Machine-learning estimates, not calculations

HfZrO4 (space group Pc, #7), defect pair of barium at the zirconium position and iron at the zirconium position, ordered alloy structure
functional: surrogate hybrid DFT (HSE06)
remark: shallow levels aren't counted
transition level ε(0/−) measured from the VBM: 1.2 eV

wurtzite AlN, defect pair of hydrogen at an interstitial site and manganese at an interstitial site
functional: ML-estimated hybrid DFT (HSE06)
remark: shallow levels aren't counted
transition level ε(+/0) measured from the VBM: 3.06 eV